Approximate values: calculated results with some random noise added.

According to approximate r2SCAN+rVV10 with HSE06 band edges, the valence band lineup (MgAl2Se4 measured from WSeTe) for a WSeTe/MgAl2Se4 heterobilayer (remark: this method failed a lab check: barrier for holes) equals -0.6 eV.
The entry for B in place of Ge or Si at the interface of Ge on Si(111) (1.95×10¹⁴ per cm²) records the approximate r2SCAN meta-GGA E_seg (from bulk Ge) as about 0.22 eV.
Using approximate r2SCAN (VASP, unrelaxed, cells: 2), we find that the segregation energy E_seg from the bulk for B for Si in plane 2 (site 5, with 4 Si as neighbours) at a contact of amorphous Ti0.50Si0.50 on Si, wide sample 6 is -0.76 eV.
At the approximate r2SCAN+rVV10 level, the work of separation without relaxation for the Ti(0001)/single-layer phosphorene junction (remark: the sheet didn't stay whole) is 5.17 J/m^2.
The metastable (+3/+4) charge transition level below the CBM that approximate HSE06 hybrid DFT assigns to the Hf–N complex (HfLa–NO) in A-lanthana is 4.21 eV.
The approximate r2SCAN meta-GGA number for the association energy (positive if bound) for Al_Ga (q = 0) + H_i (q = +1) → (Al_Ga-H_i) (q = +1) of the Al–H complex (Al_Ga–H_i) in IGZO (InGaZnO4) (P2/m, ordered alloy phase) is about 0.06 eV.
Here the valence band lineup (CdS measured from ZnS0.375Te0.625) for the CdS/ZnS0.375Te0.625 heterojunction grown on InP(001) is given by approximate HSE06 with spin–orbit coupling as -1.19 eV.
Here the segregation energy E_seg from the bulk for Ga for Si in plane 2 (site 1, with 1 Ti and 4 Si as neighbours) at a contact of amorphous Ti0.50Si0.50 on Si, wide sample 1 is given by approximate r2SCAN (Ansatz, unrelaxed) as about -0.92 eV.
The valence band lineup (NdAlO3 measured from Y3TaO7) that approximate r2SCAN+rVV10 with HSE06 band edges assigns to rhombohedral NdAlO3(11-20) grown on orthorhombic Y3TaO7(100) (remark: 4f levels left out) is -0.07 eV.
In the approximate HSE06 hybrid DFT description of the C–vacancy complex (CS–VS) in 2H-tungsten disulphide (P63/mmc), the association energy (positive if bound) for C_S (q = 0) + v_S (q = 0) → (C_S-v_S) (q = 0) is 1.28 eV.
For Pd migration by the interstitial mechanism in Al2O3 (R-3c, corundum, charge 0), the barrier to migration along the (0 0 1) plane at the approximate r2SCAN meta-GGA level of theory is 2.0 eV.
Modelling the S–Sn complex (SAs–SnGa) in zinc blende gallium(III) arsenide with approximate r2SCAN meta-GGA, one finds that the lowest calculated energy vs. the NN pair (charge +2, separation 4.7 Å) is -0.1 eV.
For the Cu–vacancy pair moving on the Ag sublattice in fcc elemental silver, the approximate r2SCAN meta-GGA Eb(sol–vac) (attraction positive) is -0.02 eV.
The approximate r2SCAN meta-GGA result for the association energy (positive if bound) for Cl_O (q = -1) + F_O (q = -1) → (Cl_O-F_O) (q = -2) of the Cl–F complex (ClO–FO) in sapphire (aluminum oxide) (remark: the host may rearrange around Cl_O(-1)) is 1.89 eV.
The approximate HSE06 hybrid DFT functional places the ΔEm ([0 0 1] direction) for O interstitial migration in β-silicon nitride (q=0) at about 1.17 eV.
The approximate r2SCAN meta-GGA number for the energy at the Si site in bulk Si0.25Ge0.75 relative to the main interface site of As in place of Ge or Si at the interface of Ge on Si0.25Ge0.75(001) (1.59×10¹⁴ per cm²) (remark: the alloy is an ordered stand-in) is about 0.05 eV.
